Machine-learning estimates, not calculations

LaInO3(001)/CuInSe2(110) was studied in ML-estimated r2SCAN+rVV10, where its work of separation W_sep equals 1.15 J m⁻².
Within ML-estimated r2SCAN+rVV10, Pt2Si(101)/KHoS2(0001) (remark: this method failed a lab check: work of separation) is found to have a work of separation W_sep of 0.52 J m⁻².
Within ML-estimated r2SCAN+rVV10, TiRu(100)/LaZn(110) is found to have a work of separation W_sep of 3.92 J m⁻².
P63/mmc Er(0001) on Pm-3m VTc(100) was studied in ML-estimated r2SCAN+rVV10, where its work of separation W_sep equals 4.07 J m⁻².
ZrRu(100)/ZrGe2(010) was studied in ML-estimated r2SCAN+rVV10, where its work of separation W_sep equals 3.9 J m⁻².
Within ML-estimated r2SCAN+rVV10, PdAs2(111)/HoRh(111) is found to have a work of separation W_sep of 3.4 J m⁻².
Within ML-estimated r2SCAN+rVV10, Sn(100)/CaO2(001) (remark: this method failed a lab check: work of separation) is found to have a work of separation W_sep of 0.52 J m⁻².
Within ML-estimated r2SCAN+rVV10, I4/m Ti5Se4(110) on P42/mmc PtS(101) (remark: this method failed a lab check: work of separation) is found to have a work of separation W_sep of 1.47 J m⁻².